1. PtZr3 (Pm-3m): ML-r²SCAN compression modulus 131 GPa
2. Ti<sub>3</sub>TaN (C2/m, #12): ML-r²SCAN enthalpy of formation -0.8 eV atom⁻¹
3. DyTiO<sub>3</sub>Cl (C2/m, #12): ML-HSE06 ε<sub>s</sub> 21
4. Hg<sub>0.25</sub>Cd<sub>0.5</sub>Mg<sub>0.25</sub>S<sub>0.5</sub>Se<sub>0.375</sub>Te<sub>0.125</sub>–Cd<sub>0.4375</sub>Hg<sub>0.5625</sub>Se heterointerface (substrate: ZnTe(001)): ML-HSE06 + SOC (remark: this method failed a lab check) valence band offset of Hg<sub>0.25</sub>Cd<sub>0.5</sub>Mg<sub>0.25</sub>S<sub>0.5</sub>Se<sub>0.375</sub>Te<sub>0.125</sub> with respect to Hg<sub>0.5625</sub>Cd<sub>0.4375</sub>Se -0.3 eV
5. orthorhombic PbBr<sub>2</sub>(001) deposited on cubic ZnTe(110): ML-r2SCAN+rVV10 with HSE06 band edges valence band offset of PbBr<sub>2</sub> with respect to ZnTe -2.0 eV
6. cubic SrTiO<sub>3</sub>(100) deposited on rhombohedral YOF(0001): ML-r2SCAN+rVV10 with HSE06 band edges valence band offset of SrTiO<sub>3</sub> with respect to YOF 0.7 eV
7. Nb2O5 (Pmmn), (100) surface: ML-r²SCAN surface energy γ 0.8 J m⁻²
8. Ba<sub>3</sub>W<sub>2</sub>O<sub>9</sub> (R-3c, #167), rhenium-on-tungsten substitution (Re<sub>W</sub>): ML-HSE06 (remark: further charges may be stable) (+1/0) CTL above the VBM 3.2 eV
9. MgGa2O4 (R3m): ML-GW (G₀W₀@r2SCAN) estimated band-gap energy 5.1 eV
10. Bi2GeO5 (Pnma): ML-G0W0 with spin-orbit coupling estimated band-gap energy 3.6 eV
11. Al2Si2O7 (P21/c): ML-r²SCAN ε<sub>s</sub> 7
12. CaSiGeAs<sub>2</sub>P<sub>2</sub> (1 1 0) (I-4m2, #119): ML-r2SCAN+rVV10 valence band maximum below the vacuum level 4.7 eV